Machine-learning estimates, not calculations

Pnma Nb2C(100) on I41/amd YSi2(101) | ML-r²SCAN+rVV10 | ideal work of separation: 3.57 J/m²
R-3m B6O(01-12) on I4/mmm BaO2(001) | ML-r²SCAN+rVV10 | ideal work of separation: 3.2 J/m²
cubic Be2C(111) on top of cubic Cu2O(111) | ML-r²SCAN+rVV10 | ideal work of separation: 1.87 J/m²
hexagonal Sc2O2S(0001) on top of orthorhombic Pb3O4(110) | ML-r²SCAN+rVV10 | ideal work of separation: 0.54 J/m²
tetragonal Hf3Te2(001) on top of tetragonal BiOI(001) | ML-r²SCAN+rVV10 (remark: this method failed a lab check: work of separation) | ideal work of separation: 0.28 J/m²
cubic LaSe(100) on top of tetragonal Sr3Ti2O7(001) | ML-r²SCAN+rVV10 (remark: this method failed a lab check: work of separation) | ideal work of separation: 0.79 J/m²
monoclinic ZrSe3(001) on top of rhombohedral CaCO3(10-14) | ML-r²SCAN+rVV10 | ideal work of separation: 0.26 J/m²
tetragonal Nb5Ge3(101) on top of cubic Al(111) | ML-r²SCAN+rVV10 | ideal work of separation: 2.89 J/m²
P63/mmc PtSb(10-10) on Cmcm YSi(111) | ML-r²SCAN+rVV10 | ideal work of separation: 1.71 J/m²
cubic ScB12(111) on top of orthorhombic ThSe2(001) | ML-r²SCAN+rVV10 (remark: this method failed a lab check: work of separation) | ideal work of separation: 1.66 J/m²
tetragonal HfH2(101) on top of orthorhombic BaH2(100) | ML-r²SCAN+rVV10 (remark: this method failed a lab check: work of separation) | ideal work of separation: 1.21 J/m²
YF3(010) with a Pd(111) overlayer | ML-r²SCAN+rVV10 (remark: this method failed a lab check: a work of adhesion's change between two substrates) | ideal work of separation: 0.52 J/m²